Learned estimates of DFT results for known or invented materials:

Ca2SrTe3 (P4/mmm, No. 123)
functional: ML-HSE06
predicted E_g: 2.24 eV

amorphous zirconium hafnium aluminum oxynitride (Hf/(Zr+Hf+Al) = 0.41, Al/(Zr+Hf+Al) = 0.15, N/(N+O) = 0.12)
functional: ML-r2SCAN+rVV10
remark: a learned potential made the glass
Young's modulus E: 149 GPa

Cs2ZrTe3 (Cmcm)
functional: ML-r2SCAN+rVV10
shear modulus G: 7.6 GPa

NiAl (110) in contact with PbWO4 (101) (scheelite type)
functional: ML-r2SCAN+rVV10 with HSE06 band edges
n-type Schottky barrier: 1.74 eV

SrGe7P10 (P1, No. 1), native germanium interstitial (Ge_i)
functional: ML-r2SCAN with HSE06 band edges
remark: further charges may be stable
(+1/0) charge transition level above the VBM: 1.12 eV

ZnCdCa30O32 (P4/mmm, No. 123), Cd_Ca + Ca_Cd antisite pair, charge: 0
functional: ML-r2SCAN
E_f (close antisite pair): -0.17 eV

amorphous Si0.55B0.27P0.13Na0.05O1.86
functional: ML-r2SCAN
remark: a learned potential made the glass
low-frequency dielectric constant: 4.07

BaHCl (001)/Ge (110) interface
functional: ML-r2SCAN+rVV10 with HSE06 band edges
barrier height for holes going from BaHCl to Ge: -2.09 eV

amorphous Te0.38Ge0.31Ga0.2Sb0.11
functional: ML-r2SCAN+rVV10
remark: a learned potential made the glass
Young's modulus E: 38.8 GPa

YRb3Si2O7 (P63/mmc, No. 194)
functional: ML-r2SCAN
effective hole mass: 2.52 mₑ

face-centered cubic Zn, aluminum dissolved at low concentration
functional: ML-r2SCAN
solution enthalpy referenced to the pure solute element: 0.05 eV

Ni(001) on Ti2N(101) (anti-rutile structure)
functional: ML-r2SCAN+rVV10
remark: this method failed a lab check
ideal work of separation: 3.88 J/m2